A fitted model's guesses for possibly hypothetical materials (not first-principles results):

Calculations on Cs$_3$Na$_3$Nb$_3$VO$_4$F$_{18}$ (C2/m, monoclinic) (for T = 300 K) with ML-r²SCAN yield a thermal diffusivity of the lattice of 0.36 mm²/s.
With ML-r²SCAN, we obtain for BaTiPdAs2 (I-4m2) (at 300 K) a thermal diffusivity of the lattice of 1.4 mm²/s.
With ML-r2SCAN+U, we obtain for Tm$_2$Sn$_2$Se$_7$ (Fd-3m, cubic) (for T = 300 K) a thermal diffusivity of the lattice of 0.8 mm²/s.
Calculations on BaZr$_3$RuS$_3$O$_2$ (Pm, monoclinic) (for T = 300 K) with ML-r²SCAN yield a thermal diffusivity of the lattice of 2.3 mm²/s.
With ML-r²SCAN, we obtain for AgScS$_2$ (R3m, rhombohedral) (for T = 300 K) a thermal diffusivity of the lattice of 0.9 mm²/s.
Calculations on ZnBeGe$_2$N$_4$ (I-4, tetragonal) (for T = 300 K) with ML-r²SCAN yield a thermal diffusivity of the lattice of 21 mm²/s.
With ML-r²SCAN, we obtain for ordered Mg$_{0.25}$Cd$_{0.5}$Zn$_{0.25}$S (I-42m, tetragonal) (for T = 300 K) a thermal diffusivity of the lattice of 5 mm²/s.
Calculations on LiBSeS (I2$_1$2$_1$2$_1$, orthorhombic) (for T = 300 K) with ML-r²SCAN yield a thermal diffusivity of the lattice of 5 mm²/s.
With ML-r2SCAN+rVV10, we obtain for SrCuNdTe$_2$Se (Cmcm, orthorhombic) (for T = 300 K) a thermal diffusivity of the lattice of 1.1 mm²/s.
Calculations on Mg$_5$CdSe$_6$ (C2/m, monoclinic) (for T = 300 K) with ML-r²SCAN yield a thermal diffusivity of the lattice of 1.6 mm²/s.
With ML-r²SCAN, we obtain for Na$_3$As (trisodium arsenide) (P6$_3$/mmc, hexagonal) (for T = 300 K) a thermal diffusivity of the lattice of 0.9 mm²/s.
With ML-r²SCAN, we obtain for Ca$_2$AgSbO$_6$ (P2$_1$/c, monoclinic) (for T = 300 K) a thermal diffusivity of the lattice of 1.8 mm²/s.
With ML-r2SCAN+rVV10, we obtain for Mg$_4$ZrAs$_4$ (P4$_2$/nmc, tetragonal) (for T = 300 K) a thermal diffusivity of the lattice of 1.8 mm²/s.
Calculations on Ba$_4$Y$_3$F$_{17}$ (P1, triclinic) (for T = 300 K) with ML-r²SCAN yield a thermal diffusivity of the lattice of 0.5 mm²/s.
Calculations on Be$_7$Al$_{16}$HgSe$_{32}$ (P1, triclinic) (for T = 300 K) with ML-r2SCAN+rVV10 yield a thermal diffusivity of the lattice of 2.5 mm²/s.
Calculations on Bi2AsIO8 (Cc) (at 300 K) with ML-r²SCAN yield a thermal diffusivity of the lattice of 0.5 mm²/s.
Calculations on Na$_3$PSe$_3$ (P2$_1$3, cubic) (for T = 300 K) with ML-r2SCAN+rVV10 yield a thermal diffusivity of the lattice of 0.31 mm²/s.
With ML-r2SCAN+U, we obtain for NaMnAuF$_6$ (P-31c, trigonal) (for T = 300 K) a thermal diffusivity of the lattice of 0.6 mm²/s.
With ML-r²SCAN, we obtain for Ag$_2$ZnReS$_4$ (P-42c, tetragonal) (for T = 300 K) a thermal diffusivity of the lattice of 0.6 mm²/s.
With ML-r2SCAN+rVV10, we obtain for ScTeI (I222, orthorhombic) (for T = 300 K) a thermal diffusivity of the lattice of 2.0 mm²/s.
Calculations on Mg$_3$BeAl$_{11}$Ge$_4$N$_{19}$ (I-42m, tetragonal) (for T = 300 K) with ML-r²SCAN yield a thermal diffusivity of the lattice of 30 mm²/s.
Calculations on HgIn$_4$P$_4$Te (R3m, rhombohedral) (for T = 300 K) with ML-r2SCAN+rVV10 yield a thermal diffusivity of the lattice of 2.1 mm²/s.
With ML-r2SCAN+U, we obtain for MnSn(TaO4)2 (P21/m) (at 300 K) a thermal diffusivity of the lattice of 2.3 mm²/s.
With ML-r²SCAN, we obtain for Bi$_2$TiO$_5$ (Cmc2$_1$, orthorhombic) (for T = 300 K) a thermal diffusivity of the lattice of 0.6 mm²/s.